ML estimates for materials that may not exist (not first-principles results):

When monoclinic CoTiTa$_2$O$_8$ (cobalt titanium tantalum oxide) in C2/m, #12 is calculated with ML-HSE, the predicted band gap is 3.13 eV. We ran ML-HSE on tetragonal Ba$_3$InHfZrO$_8$F in P4mm, #99 and found that its predicted band gap is 4.55 eV. We ran ML-HSE on MgHfSe3 in Fddd and found that its predicted band gap is 1.58 eV. When monoclinic Mo$_4$Cr$_4$Re$_4$Si$_{23}$ (molybdenum chromium rhenium silicide) in C2, #5 is calculated with ML-HSE, the predicted band gap is 0.84 eV. We ran ML-HSE on Ni2SnTe3 in P-3m1 and found that its predicted band gap is 0.00 eV. We ran ML-HSE on monoclinic C$_{20}$H$_{16}$F$_2$Ge in Cc, #9 and found that its predicted band gap is 4.27 eV. When Ca10Mg5Te4Se9S2 in Immm is calculated with ML-HSE, the predicted band gap is 2.31 eV. When tetragonal BaLaOF$_3$ in P4/nmm, #129 is calculated with ML-HSE, the predicted band gap is 6.15 eV. When triclinic BeAlSbS in P$\bar{1}$, #2 is calculated with ML-DD-r²SCANH with spin-orbit coupling, the predicted band gap is 1.72 eV. We ran ML-HSE on rhombohedral Ra$_3$Fe$_2$O$_9$ (radium iron oxide) in R$\bar{3}$c, #167 and found that its predicted band gap is 0.56 eV. We ran ML-HSE on monoclinic SrAg$_2$CrF$_8$ (strontium silver chromium fluoride) in P2/m, #10 and found that its predicted band gap is 0.14 eV. We ran ML-HSE on Na3B5O8S in P21/c and found that its predicted band gap is 5.51 eV. We ran ML-evGW0 on hexagonal Sr$_6$ScN$_5$ (strontium scandium nitride) in P6$_3$/mcm, #193 and found that its predicted band gap is 1.58 eV. When tetragonal ZnCdGa$_2$TeAs$_6$ in P4mm, #99 is calculated with ML-HSE, the predicted band gap is 0.72 eV. We ran ML-HSE on rhombohedral CsTlHg$_2$Ge$_4$Te$_{10}$ in R3m, #160 and found that its predicted band gap is 0.95 eV. We ran ML-HSE on monoclinic Na$_3$Sn$_3$O$_8$F$_8$ in C2/c, #15 and found that its predicted band gap is 2.66 eV.